Surrogate-model predictions for possibly hypothetical materials (not calculations):

ML-r2SCAN+rVV10 with HSE06 band edges gives AlP(110) on top of LuVO4(110) a conduction band lineup (AlP measured from LuVO4) of 0.9 eV. ML-r2SCAN+rVV10 with HSE06 band edges predicts that Sr2GeSe4(010) on top of AlN(10-10) has a conduction band lineup (Sr2GeSe4 measured from AlN) of -2.2 eV. ML-r2SCAN+rVV10 with HSE06 band edges predicts that Mg2SiO4(100) on top of SrTiO3(100) has a conduction band lineup (Mg2SiO4 measured from SrTiO3) of 2.7 eV. ML-r2SCAN+rVV10 with HSE06 band edges predicts that CoCr2O4(100) on top of As2S3(010), fit 2 has a conduction band lineup (CoCr2O4 measured from As2S3) of 0.6 eV. ML-r2SCAN+rVV10 with HSE06 band edges gives ZnFe2O4(110) on top of cubic HfO2(110) a conduction band lineup (ZnFe2O4 measured from HfO2) of -2.2 eV. ML-r2SCAN+rVV10 with HSE06 band edges predicts that SnS(100) on top of LuNbO4(010) has a conduction band lineup (SnS measured from LuNbO4) of -0.2 eV. ML-r2SCAN+rVV10 with HSE06 band edges gives P21/c Mg3P2O8(011) on R3m BaTiO3(11-20) a conduction band lineup (Mg3P2O8 measured from BaTiO3) of 2.7 eV. ML-r2SCAN+rVV10 with HSE06 band edges predicts that NaCl(110) on top of ZnGeAs2(110) has a conduction band lineup (NaCl measured from ZnGeAs2) of 1.8 eV. ML-r2SCAN+rVV10 with HSE06 band edges gives Fd-3m Si(111) on P-3m1 CaCd2As2(0001) a conduction band lineup (Si measured from CaCd2As2) of 0.0 eV. ML-r2SCAN+rVV10 with HSE06 band edges predicts that ZnSnAs2(101) on top of rhombohedral ScTe(0001) has a conduction band lineup (ZnSnAs2 measured from ScTe) of -0.5 eV. ML-r2SCAN+rVV10 with HSE06 band edges predicts that I-42m Cu2ZnGeS4(110) on I4/mmm K2MgH4(001) has a conduction band lineup (Cu2ZnGeS4 measured from K2MgH4) of -2.7 eV. ML-r2SCAN+rVV10 with HSE06 band edges predicts that K2SnCl6(100) on top of HgCdTe2(001) [zincblende (100)] has a conduction band lineup (K2SnCl6 measured from HgCdTe2) of 0.8 eV. ML-r2SCAN+rVV10 with HSE06 band edges gives I-42d SiO2(110) on I41/amd YVO4(100) a conduction band lineup (SiO2 measured from YVO4) of 2.8 eV. ML-r2SCAN+rVV10 with HSE06 band edges gives AlInAs2(100) [zincblende (110)] on top of RbHoO2(0001) (remark: 4f levels left out) a conduction band lineup (AlInAs2 measured from RbHoO2) of -4.2 eV. ML-r2SCAN+rVV10 with HSE06 band edges gives Fm-3m Rb2Se(111) on R-3m SrNiF6(11-20) a conduction band lineup (Rb2Se measured from SrNiF6) of 1.7 eV. ML-r2SCAN+rVV10 with HSE06 band edges gives Pm-3m SrZrO3(100) on Ia-3 La2O3(110) a conduction band lineup (SrZrO3 measured from La2O3) of 0.1 eV. ML-r2SCAN+rVV10 with HSE06 band edges gives Tl2O(0001) on top of Si(110) a conduction band lineup (Tl2O measured from Si) of -0.5 eV. ML-r2SCAN+rVV10 with HSE06 band edges gives Ta2O5(100) on top of Ge(100) a conduction band lineup (Ta2O5 measured from Ge) of -0.2 eV. ML-r2SCAN+rVV10 with HSE06 band edges gives BaAu2O4(112) on top of CaH2(011), fit 2 a conduction band lineup (BaAu2O4 measured from CaH2) of -1.1 eV. ML-r2SCAN+rVV10 with HSE06 band edges gives BP(111)A on top of Mg2Si(111) a conduction band lineup (BP measured from Mg2Si) of 1.1 eV. ML-r2SCAN+rVV10 with HSE06 band edges predicts that InGaAs2(100) [zincblende (110)] on top of BaSnO3(100) has a conduction band lineup (InGaAs2 measured from BaSnO3) of 0.4 eV. ML-r2SCAN+rVV10 with HSE06 band edges gives RbHoSe2(0001) on top of BaMg2As2(0001) (remark: 4f levels left out) a conduction band lineup (RbHoSe2 measured from BaMg2As2) of 2.4 eV. ML-r2SCAN+rVV10 with HSE06 band edges gives Fm-3m PbS(100) on I4/mmm Ba4As2O(001) a conduction band lineup (PbS measured from Ba4As2O) of -0.7 eV. ML-r2SCAN+rVV10 with HSE06 band edges gives Ba2OTe(001) on top of Gd2O3(110) (remark: 4f levels left out) a conduction band lineup (Ba2OTe measured from Gd2O3) of -1.1 eV.